{"compound": "amorphous La₂O₃–TiO₂–TeO₂–Al₂O₃ (39.8 mol% La₂O₃, 25.6 mol% TiO₂, 24.1 mol% TeO₂, 10.5 mol% Al₂O₃)", "method": "ML-r2SCAN+rVV10", "remark": "a learned potential made the glass", "Young's modulus [GPa]": 77}
{"compound": "amorphous Si55Y19Sr17Al9 oxynitride with 63% N", "method": "ML-r2SCAN+rVV10", "remark": "a learned potential made the glass", "Young's modulus [GPa]": 128}
{"compound": "amorphous Ni oxynitride with 49% N", "method": "ML-r2SCAN+rVV10", "remark": "a learned potential made the glass", "Young's modulus [GPa]": 107}
{"compound": "amorphous Ga₂O₃-In₂O₃ (39 mol% In₂O₃, balance Ga₂O₃)", "method": "ML-r2SCAN+rVV10", "remark": "a learned potential made the glass", "Young's modulus [GPa]": 114}
{"compound": "amorphous Sb₃₂S₂₉Te₂₀Ge₁₉", "method": "ML-r2SCAN+rVV10", "remark": "a learned potential made the glass", "Young's modulus [GPa]": 24.6}
{"compound": "amorphous Te40Ge38Ti12Al10 oxide", "method": "ML-r2SCAN+rVV10", "remark": "a learned potential made the glass", "Young's modulus [GPa]": 57}
{"compound": "amorphous Ta₂O₅–BaO–TiO₂ (46 mol% Ta₂O₅, 30.7 mol% BaO, 23.4 mol% TiO₂)", "method": "ML-r2SCAN+rVV10", "remark": "a learned potential made the glass", "Young's modulus [GPa]": 77}
{"compound": "amorphous S₄₆Se₄₀Sb₁₄", "method": "ML-r2SCAN+rVV10", "remark": "a learned potential made the glass", "Young's modulus [GPa]": 13.2}
{"compound": "amorphous Al₂O₃–B₂O₃–Na₂O–SiO₂ (50 mol% Al₂O₃, 19.1 mol% B₂O₃, 12.7 mol% Na₂O, 18.2 mol% SiO₂)", "method": "ML-r2SCAN+rVV10", "remark": "a learned potential made the glass", "Young's modulus [GPa]": 85}
{"compound": "Co₅₁Y₂₀Fe₁₅In₁₄ glass", "method": "ML-r²SCAN", "remark": "a learned potential made the glass; the modulus is about 15% above a fully relaxed glass's", "Young's modulus [GPa]": 83}
{"compound": "amorphous Ge44As12Se44", "method": "ML-r2SCAN+rVV10", "remark": "a learned potential made the glass", "Young's modulus [GPa]": 31.0}
{"compound": "amorphous Ga₂O₃-SiO₂ (molar ratio 81.8:18.2)", "method": "ML-r2SCAN+rVV10", "remark": "a learned potential made the glass", "Young's modulus [GPa]": 109}
{"compound": "amorphous Mo30Se70", "method": "ML-r2SCAN+rVV10", "remark": "a learned potential made the glass", "Young's modulus [GPa]": 34.7}
{"compound": "amorphous Si76Al18Ag6 oxide", "method": "ML-r2SCAN+rVV10", "remark": "a learned potential made the glass", "Young's modulus [GPa]": 71}
{"compound": "amorphous Al₂O₃–Sc₂O₃–HfO₂ (29.5 mol% Al₂O₃, 25.6 mol% Sc₂O₃, 45 mol% HfO₂)", "method": "ML-r2SCAN+rVV10", "remark": "a learned potential made the glass", "Young's modulus [GPa]": 145}
{"compound": "amorphous Bi53Ir47 oxide", "method": "ML-r2SCAN+rVV10", "remark": "a learned potential made the glass", "Young's modulus [GPa]": 58}